Surrogate-model predictions

Within surrogate r2SCAN+rVV10, NbSb2(20-1) [C2/m] on CoSi2(111) [Fm-3m] is found to have a work of separation of 1.74 J/m².
Sn(101) [I41/amd] on FePt(101) [P4/mmm] was studied in surrogate r2SCAN+rVV10, where its work of separation equals 2.62 J/m².